Machine-learning estimates, not calculations

formula  symmetry  case  functional  remark  result
α-quartz SiO2  -  N occupying one O site as a nearest neighbour of a vacancy on the Si sublattice  estimated HSE06  shallow levels aren't counted  E(0/-1) − E_VBM 3.77 eV
monoclinic HfO2  -  single O atom replacing Hf next to substitutional Sn on the Hf site  surrogate HSE06  shallow levels aren't counted  transition level above valence band (-1/-2) 3.35 eV
wurtzite AlN  -  C substituting for Al next to Fe replacing an Al atom  estimated HSE06  shallow levels aren't counted  transition level above valence band (-2/-3) 5.34 eV
bixbyite In2O3  Ia-3  first-neighbour pair formed by one P atom in place of a host In atom and a single P atom replacing In  surrogate HSE06  shallow levels aren't counted  ε(+4/+2) − E_V 1.86 eV
zircon-type ZrSiO4  -  Ca at a site normally held by Si and Re occupying one Zr site on neighbouring sites  ML-predicted HSE06  shallow levels aren't counted  ε(+2/+1) referenced to the valence band edge 0.7 eV
MgO  Fm-3m  substitutional Cl on the O sublattice paired with an extra, interstitial Fe atom  ML-HSE06  shallow levels aren't counted  +3/+2 thermodynamic level (from VBM) 2.28 eV
zinc-blende GaAs  -  complex of an extra, interstitial carbon atom and a fluorine interstitial  surrogate HSE06  shallow levels aren't counted  ε(+1/0) referenced to the valence band edge 0.55 eV
cubic Y2O3  -  Mo_Y-Se_O complex  ML-predicted HSE06  shallow levels aren't counted  ε(-1/-2) referenced to the valence band edge 5.29 eV